Estimated by a model fitted to DFT

cubic LaCd(110) grown on tetragonal ThOS(001) was studied in ML-r2SCAN+rVV10 (remark: this method failed a lab check: work of separation), where its work of separation per unit area equals 1.24 J m-2.

hexagonal Ta<sub>3</sub>AlC<sub>2</sub>(0001) grown on orthorhombic Sr<sub>2</sub>Sn(100) was studied in ML-r2SCAN+rVV10 (remark: this method failed a lab check: work of separation), where its work of separation per unit area equals 1.73 J m-2.

Within ML-r2SCAN+rVV10, cubic Co<sub>2</sub>MnSi(111) grown on orthorhombic BaSi<sub>2</sub>O<sub>5</sub>(100) (remark: this method failed a lab check: work of separation) is found to have a work of separation per unit area of 0.47 J m-2.

Within ML-r2SCAN+rVV10, Im-3m K(110) on P63/mmc LiO(0001) (remark: this method failed a lab check: work of separation) is found to have a work of separation per unit area of 0.72 J m-2.

Fm-3m TiN(100) on Pm-3m CuAu3(100) was studied in ML-r2SCAN+rVV10, where its work of separation per unit area equals 1.7 J m-2.

Within ML-r2SCAN+rVV10, a Hf(0001) coating on MgWO<sub>4</sub>(−111) (remark: this method failed a lab check: a work of adhesion's change between two substrates) is found to have an interface separation energy of 2.94 J m-2.

monoclinic TaSe<sub>3</sub>(001) grown on cubic Ti<sub>2</sub>C(110) was studied in ML-r2SCAN+rVV10, where its work of separation per unit area equals 3.51 J m-2.

Within ML-r2SCAN+rVV10, bcc Li(111) grown on cubic VH<sub>2</sub>(111) is found to have a work of separation per unit area of 1.52 J m-2.

Within ML-r2SCAN+rVV10, Fm-3m BaF2(110) on Cmc21 Rb2S3(100) is found to have a work of separation per unit area of 0.28 J m-2.

an Ag(001) coating on B-terminated W<sub>2</sub>B(001) was studied in ML-r2SCAN+rVV10 (remark: this method has passed no lab check, and failed one on pairs that react), where its interface separation energy equals 2.38 J m-2.

Within ML-r2SCAN+rVV10, I4/mcm Ta2B(211) on I4/mmm Bi2O2Se(101) (remark: this method failed a lab check: work of separation) is found to have a work of separation per unit area of 2.36 J m-2.

Within ML-r2SCAN+rVV10, tetragonal TiAl<sub>3</sub>(112) grown on orthorhombic CsPbBr<sub>3</sub>(010) (remark: this method failed a lab check: work of separation) is found to have a work of separation per unit area of 0.79 J m-2.

Within ML-r2SCAN+rVV10, fcc Cu(100) grown on cubic TiRu(110) is found to have a work of separation per unit area of 4.17 J m-2.

Within ML-r2SCAN+rVV10, cubic YIr<sub>2</sub>(111) grown on L12 NbRh<sub>3</sub>(100) is found to have a work of separation per unit area of 4.08 J m-2.

monoclinic ZrS<sub>3</sub>(001) grown on tetragonal CaMoO<sub>4</sub>(001) was studied in ML-r2SCAN+rVV10, where its work of separation per unit area equals 0.26 J m-2.

Within ML-r2SCAN+rVV10, hexagonal C(0001) grown on hexagonal Be(10-10) is found to have a work of separation per unit area of 0.36 J m-2.

β′-NbRu(111) grown on fcc Au(111) was studied in ML-r2SCAN+rVV10, where its work of separation per unit area equals 3.47 J m-2.

α-ZnAl<sub>2</sub>S<sub>4</sub>(110) grown on tetragonal ZrO<sub>2</sub>(100) was studied in ML-r2SCAN+rVV10, where its work of separation per unit area equals 0.84 J m-2.

Within ML-r2SCAN+rVV10, fcc Rh(100) grown on hexagonal NbN(10-11) is found to have a work of separation per unit area of 4.77 J m-2.

a K(110) coating on OsB<sub>2</sub>(110) was studied in ML-r2SCAN+rVV10 (remark: this method has passed no lab check, and failed one on pairs that react), where its interface separation energy equals 1.4 J m-2.

Within ML-r2SCAN+rVV10, cubic ZnS(110) grown on trigonal MgCl<sub>2</sub>(0001) is found to have a work of separation per unit area of 0.16 J m-2.

a Bi(0001) coating on WSi<sub>2</sub>(101) was studied in ML-r2SCAN+rVV10 (remark: this method has passed no lab check, and failed one on pairs that react), where its interface separation energy equals 1 J m-2.

an Os(0001) coating on Mo<sub>2</sub>N(101) was studied in ML-r2SCAN+rVV10 (remark: this method has passed no lab check, and failed one on pairs that react), where its interface separation energy equals 4.53 J m-2.

hexagonal CaIn<sub>2</sub>P<sub>2</sub>(0001) grown on monoclinic PrNbO<sub>4</sub>(22-1) was studied in ML-r2SCAN+rVV10, where its work of separation per unit area equals 1.07 J m-2.